Estimated by a model fitted to DFT

baddeleyite (ZrO2), single O interstitial next to the Be-on-Zr substitution
functional: ML-HSE06
energy lowering upon pairing, Be_Zr(0) + O_i(0) → Be_Zr–O_i(0): 1.8 eV

β-Ga2O3, Zn on Ga's site next to interstitial Cr
functional: surrogate HSE06
energy released by the reaction Zn_Ga(-1) + Cr_i(+3) → Zn_Ga–Cr_i(+2): 1.73 eV

rock-salt MgO, Cu interstitial beside Sc replacing a Mg atom
functional: surrogate HSE06
energy lowering upon pairing, Sc_Mg(+1) + Cu_i(+1) → Sc_Mg–Cu_i(+2): -0.32 eV

zinc-blende GaAs, substitutional Si on the As site paired with Ti substituting for Ga at nearest-neighbour distance
functional: estimated HSE06
energy lowering upon pairing, Si_As(-1) + Ti_Ga(0) → Si_As–Ti_Ga(-1): 0.02 eV